Task: estimate the ML-r²SCAN+rVV10 result for Be(0001) deposited on Ca-terminated CaZrO3(010) (remark: this method failed a lab check).
Answer: work of separation 1.2 J/m²

Task: estimate the ML-r2SCAN meta-GGA result for In2WN4 in I-4, no. 82 (remark: without LO-TO splitting).
Answer: highest zone-center phonon 939 cm-1

Q: What does ML-r²SCAN+rVV10 give for Hg(NH2)Cl in Pmma, no. 51?
A: The formation energy is -0.4 eV/atom.

Q: What does ML-r²SCAN with HSE06's shift give for amorphous Ti73Hf19Ta8 oxide (remark: a learned potential made the glass; this method failed a lab check)?
A: The predicted Tauc gap is 4.1 eV.